Properties predicted by machine learning for real and hypothetical materials

Task: estimate the ML model of a learned potential result for amorphous Ga-As-Te-Si (31 at.% As, 22 at.% Te and 12 at.% Si, balance Ga).
Answer: volumetric mass density 4.82 g cm⁻³